Estimated by a model fitted to DFT

film of HfC (100) on V3S (100)
functional: ML-estimated r2SCAN+rVV10
ideal work of separation (W_sep): 3.28 J/m²

film of ScNi2 (111) on Ta2GaC (0001)
functional: ML-estimated r2SCAN+rVV10
ideal work of separation (W_sep): 5.19 J/m²

film of InF3 (11-20) on CrCl3 (0001)
functional: ML-estimated r2SCAN+rVV10
ideal work of separation (W_sep): 0.23 J/m²

film of BeTe (110) on LaInO3 (110)
functional: ML-estimated r2SCAN+rVV10
ideal work of separation (W_sep): 0.89 J/m²

film of Ag (111) on ScAlCO (01-12)
functional: ML-estimated r2SCAN+rVV10
remark: this method failed a lab check: work of separation
ideal work of separation (W_sep): 0.97 J/m²

film of MnAl (001) on PdGe (011)
functional: ML-estimated r2SCAN+rVV10
ideal work of separation (W_sep): 2.73 J/m²

Fd-3m LaNi2(110) on R-3m Ge4As2Te7(0001)
functional: ML-estimated r2SCAN+rVV10
remark: this method failed a lab check: work of separation
ideal work of separation (W_sep): 1.91 J/m²

film of ZrRu (110) on Nd2S3 (101)
functional: ML-estimated r2SCAN+rVV10
remark: this method failed a lab check: work of separation
ideal work of separation (W_sep): 1.77 J/m²

P63/mmc TiSe(10-10) on I4/mmm Ca4Sb2O(001)
functional: ML-estimated r2SCAN+rVV10
remark: this method failed a lab check: work of separation
ideal work of separation (W_sep): 0.45 J/m²

film of ThSe (100) on MnSb (10-10)
functional: ML-estimated r2SCAN+rVV10
ideal work of separation (W_sep): 1.45 J/m²

film of Y4C5 (100) on Mo3Ge (111)
functional: ML-estimated r2SCAN+rVV10
ideal work of separation (W_sep): 2.51 J/m²

Fm-3m Au(110) on I41md TaP(101)
functional: ML-estimated r2SCAN+rVV10
ideal work of separation (W_sep): 2.67 J/m²

film of Ir2P (110) on BaPdS2 (110)
functional: ML-estimated r2SCAN+rVV10
remark: this method failed a lab check: work of separation
ideal work of separation (W_sep): 1.27 J/m²

film of Ni (111) on Co-ended CoSi (111) (FeSi type)
functional: ML-estimated r2SCAN+rVV10
remark: this method has passed no lab check, and failed one on pairs that react
separation work: 4.12 J/m²

film of V2AlC (10-10) on hexagonal La (0001)
functional: ML-estimated r2SCAN+rVV10
ideal work of separation (W_sep): 2.2 J/m²

film of TiAl3 (001) on KLaO2 (0001)
functional: ML-estimated r2SCAN+rVV10
remark: this method failed a lab check: work of separation
ideal work of separation (W_sep): 0.56 J/m²